Ti(0001) coating on Na2O(110) by ML-r²SCAN+rVV10 (remark: this method failed a lab check) → work of separation 2.41 J/m²